ML estimates for materials that may not exist.

| Formula | Method | Valence-band edge of the film above that of the substrate [eV] |
|---|---|---|
| SrS(100) (Fm3̄m) on top of Sc₂Se₃(001) (Fddd) | ML-r²SCAN+rVV10 with HSE06 band edges | -1.03 |